Properties predicted by machine learning for real and hypothetical materials (not simulated directly).

When Ga6LiO18Sr6Ta (R-3) is calculated with ML-DFT-r2SCAN, the shear modulus μ is 39.1 GPa.
We ran ML-DFT-r2SCAN on Ca10GaNi18PdY (R-3) and found that its shear modulus μ is 37.1 GPa.
When Fe2HfMn2O9Ta (C2/m) is calculated with ML-r2SCAN+U, the shear modulus μ is 64 GPa.
When Hf5O6Rh2 (P-31m) is calculated with ML-DFT-r2SCAN, the shear modulus μ is 76 GPa.